Neural-network predictions.

- IrNi₃CuGaV₄ (P4/nmm): ML-r2SCAN ω_p 3.17 eV
- NaNi2Sb3 (P63/mmc): ML-r2SCAN ω_p 3.76 eV
- RuNiMgGe (F-43m): ML-r2SCAN ω_p 4.46 eV
- Fe₈MgLaP₂ (P6/mmm): ML-r2SCAN ω_p 2.95 eV
- La₃ScCu₁₅GeMo (Pnma): ML-r2SCAN ω_p 2.41 eV
- Fe₈Mn₄Bi (R-3m): ML-r2SCAN+rVV10 ω_p 2.83 eV
- Sr8SbP3Rh12 (Pm-3m): ML-r2SCAN ω_p 2.83 eV
- Ca₆Re₃Gd₂ (C2/c): ML-r2SCAN ω_p 1.72 eV
- SnGa₂Sc₅ (I4/mcm): ML-r2SCAN ω_p 1.81 eV
- PtIr₅Ga₆Al₁₅Sc₉ (Cm): ML-r2SCAN ω_p 2.82 eV
- Pt₁₄CuCr (R-3c): ML-r2SCAN ω_p 4.81 eV
- Ag₆In₃Mg₅Ba₃ (Imm2): ML-r2SCAN ħω_p (r²SCAN) 3.50 eV
- Ga₃Al₅ (Cmcm): ML-r2SCAN ω_p 8.76 eV
- ZnBa₄As (P4/mmm): ML-r2SCAN ω_p 2.12 eV
- IrCo₈Ga₇Ca₈ (P4₂/mmc): ML-r2SCAN ω_p 1.79 eV
- Al₉Ni₂Y (P-62m): ML-r2SCAN ω_p 4.16 eV
- Cr₉W₂Ta (R-3m): ML-r2SCAN ω_p 2.74 eV
- SrMnFeP2 (I-4m2): ML-r2SCAN ω_p 1.27 eV
- In₈Sc₄Ba (I4/mmm): ML-r2SCAN ω_p 3.20 eV
- Zn₄InCa (Cmcm): ML-r2SCAN ω_p 5.30 eV
- Mg14ScGa (Amm2): ML-r2SCAN ω_p 4.51 eV
- Ru2CrSi (P4/mmm): ML-r2SCAN ω_p 2.59 eV
- Pb₂Rh₂Pt₁₆NiTl₃Al₃ (P3m1): ML-r2SCAN ω_p 2.96 eV
- RhGeRuO6 (P42nm): ML-r2SCAN ω_p 0.68 eV
- Nb₂Zr₄N₃P₃ (C2/c): ML-r2SCAN ω_p 3.18 eV
- SnAgZnSc₁₀As₆ (P4/n): ML-r2SCAN ω_p 2.29 eV
- Y4Ti4Ga5CoCu (P4/nmm): ML-r2SCAN ω_p 1.95 eV
- Sr2Ca4Ga9Ag2Au4 (P-3m1): ML-r2SCAN ω_p 4.03 eV
- RhFe₆In₆MgCa₃ (Fmm2): ML-r2SCAN ω_p 2.53 eV
- GaLaP₃C₃ (Pmmm): ML-r2SCAN ω_p 4.01 eV
- RuCaB₄ (Pbam): ML-r2SCAN ω_p 2.33 eV
- InCa₂Si₃ (Cmmm): ML-r2SCAN ω_p 4.65 eV